{"compound": "Pd2Si(20-23) slab", "space_group": "P63/mmc, No. 194", "method": "ML-r²SCAN", "surface formation energy [J m⁻²]": 1.41}
{"compound": "W11Ga4", "space_group": "P42/mnm", "system": "(110) surface", "method": "ML-r²SCAN", "surface formation energy [J m⁻²]": 2.53}
{"compound": "C3N4", "space_group": "R-3m", "system": "(0001) surface", "method": "ML-r²SCAN", "surface formation energy [J m⁻²]": 0.05}
{"compound": "BaPdO2(100) slab", "space_group": "Cmcm, No. 63", "method": "ML-r²SCAN", "surface formation energy [J m⁻²]": 0.67}
{"compound": "In2TlAs3(116) slab", "space_group": "I-4m2, No. 119", "method": "ML-r2SCAN+rVV10", "surface formation energy [J m⁻²]": 0.64}
{"compound": "Sr3USc2P6(310) slab", "space_group": "C2/m, No. 12", "method": "ML-r²SCAN", "surface formation energy [J m⁻²]": 0.70}
{"compound": "C9H7FeO4(12-1) slab", "space_group": "P-1, No. 2", "method": "ML-r²SCAN", "surface formation energy [J m⁻²]": 0.11}
{"compound": "Ca6Ge3Te8S4(0001) slab", "space_group": "P3m1, No. 156", "method": "ML-r2SCAN+rVV10", "surface formation energy [J m⁻²]": 0.15}
{"compound": "La2Zr3Se5(20-21) slab", "space_group": "P-6m2, No. 187", "method": "ML-r2SCAN+rVV10", "surface formation energy [J m⁻²]": 1.22}
{"compound": "C8H5BrN4(011) slab", "space_group": "P21/c, No. 14", "method": "ML-r²SCAN", "surface formation energy [J m⁻²]": 0.07}
{"compound": "La2Co7Ni4Ru2Pt2", "space_group": "P-4m2", "system": "(112) surface", "method": "ML-r²SCAN", "surface formation energy [J m⁻²]": 1.85}
{"compound": "K2SiAs2(130) slab", "space_group": "Ibam, No. 72", "method": "ML-r²SCAN", "surface formation energy [J m⁻²]": 0.25}
{"compound": "Ag2SnTe2Se(100) slab", "space_group": "Cmc21, No. 36", "method": "ML-r²SCAN", "surface formation energy [J m⁻²]": 0.15}
{"compound": "TiPtGa(210) slab", "space_group": "Pnma, No. 62", "method": "ML-r²SCAN", "surface formation energy [J m⁻²]": 1.61}
{"compound": "Y3MnAl8(0001) slab", "space_group": "R3m, No. 160", "method": "ML-r²SCAN", "surface formation energy [J m⁻²]": 1.34}
{"compound": "Na3Sr5U4V4O24(22-1) slab", "space_group": "C2, No. 5", "method": "ML-r²SCAN", "surface formation energy [J m⁻²]": 1.07}
{"compound": "La3Pt3Ga2B(11-20) slab", "space_group": "P-62m, No. 189", "method": "ML-r²SCAN", "surface formation energy [J m⁻²]": 1.01}
{"compound": "Sc6TiIr3Os2(10-2) slab", "space_group": "P1, No. 1", "method": "ML-r²SCAN", "surface formation energy [J m⁻²]": 1.98}
{"compound": "Cu2OsPtSb2(100) slab", "space_group": "P21/m, No. 11", "method": "ML-r²SCAN", "surface formation energy [J m⁻²]": 0.74}
{"compound": "LaMg", "space_group": "Pm-3m", "system": "(111) surface", "method": "ML-r²SCAN", "surface formation energy [J m⁻²]": 0.93}
{"compound": "Ti4GaC2(001) slab", "space_group": "Cmcm, No. 63", "method": "ML-r2SCAN+rVV10", "surface formation energy [J m⁻²]": 2.46}
{"compound": "Ni2Rh3Ca3(001) slab", "space_group": "Immm, No. 71", "method": "ML-r²SCAN", "surface formation energy [J m⁻²]": 0.93}
{"compound": "TlSnCl3(01-12) slab", "space_group": "R3c, No. 161", "method": "ML-r²SCAN", "surface formation energy [J m⁻²]": 0.08}
{"compound": "Mg6Cd3Te2Se4(111) slab", "space_group": "P2/c, No. 13", "method": "ML-r²SCAN", "surface formation energy [J m⁻²]": 0.33}